These calculated values have been blurred a little, so none is exact

Q: What does approximate HSE06 give for a vacancy on the Hf site paired with an extra, interstitial H atom in monoclinic HfO2?
A: The ε(-1/-3) referenced to the valence band edge is 1.93 eV.